* SnCa2Sb [Cmcm]: ML-r2SCAN meta-GGA resistivity at 300 K 60 μΩ cm
* Cu5ZnGa2 [I4/mmm]: ML-DFT (PBEsol) resistivity at 300 K 5.5 μΩ cm
* FeSmSi [P-6m2]: ML-r2SCAN meta-GGA resistivity at 300 K 85 μΩ cm
* HfPdIn [P-62c]: ML-PBEsol + SOC resistivity at 300 K 170 μΩ cm
* Hf6Nb15Si3B14 [C2/m]: ML-r2SCAN meta-GGA resistivity at 300 K 30.3 μΩ cm
* Y4Be4Al3Si [P-6m2]: ML-r2SCAN meta-GGA resistivity at 300 K 46.1 μΩ cm
* Bi7LaPd8 [Pm-3m]: ML-DFT (PBEsol) resistivity at 300 K 48 μΩ cm
* Cs6ThCoSi3Au2 [I-4m2]: ML-PBEsol + SOC resistivity at 300 K 101 μΩ cm
* Ti3WIr2 [Cmmm]: ML-r2SCAN meta-GGA resistivity at 300 K 13.0 μΩ cm
* NbRb4C4 [C2/m]: ML-r2SCAN meta-GGA resistivity at 300 K 37.4 μΩ cm
* Ca2Mn10GaFe4B2Rh5 [P4/mbm]: ML-r2SCAN meta-GGA resistivity at 300 K 87 μΩ cm
* MgZn2-type Tc2Th: ML-PBEsol + SOC resistivity at 300 K 70 μΩ cm